ML estimates for real and hypothetical materials:

We ran ML-r2SCAN+U and HSE06 on K2Zn3Cl2F6 (P2_1/c) and found that its total infrared absorption intensity is 2343 km/mol.

We ran ML-r2SCAN with HSE06 band edges on a S vacancy defect (VS) in Ta2Pt3S8 (Pbam) (at the defect's most favorable μ limit) (remark: further charges may be stable) and found that its charge-state -1 formation energy (E_F at the VB maximum) is 2.85 eV.

When La2ZnHfO6 (R-3) is calculated with ML-r2SCAN shifted to the HSE06 gap, the optical anisotropy Δn (589 nm) is 0.076.

When ZrNi2Cr4 (P21/m) is calculated with ML-r²SCAN, the fraction of daylight transmitted by a 10-nm-thick film is 17.5 %.

We ran ML-r2SCAN with HSE06's shift on Ga34.4La5.6O60 glass (remark: a learned potential made the glass; this method failed a lab check) and found that its refractive index at 633 nm is 1.908.

When Ba2OS (R-3m) (for T = 300 K) is calculated with ML-r2SCAN+rVV10, the anharmonic phonon linewidth as a percentage of phonon frequency (weighted by heat capacity) is 5.43.

When NpGe2 (I4_1/amd) is calculated with ML-r²SCAN, the magnetic energy difference ΔE = E_other − E_FM (lowest-energy other order) is -47 meV per magnetic atom.

When Sc6RhAu (P4bm) is calculated with ML-r²SCAN, the interband imaginary permittivity ε″ at 5 eV is 6.92.

When Cs2P2S6 (Immm) is calculated with ML-r2SCAN and r2SCAN+rVV10, the ionic part of the relative permittivity is 2.19.

We ran ML-r²SCAN on Ba2Pt6InGe (C2/m) and found that its Q_LSP (−ε′/ε″) at 633 nm is 0.01.

When V12Fe6Ge (Im-3) is calculated with ML-r²SCAN, the calculated density is 6.90 g/cm3.

When NbVO4F2 (P3) is calculated with ML-r2SCAN+rVV10 shifted to the HSE06 gap, the theoretical maximum power conversion efficiency of a 0.5 μm thick solar cell from direct absorption is 0.1 %.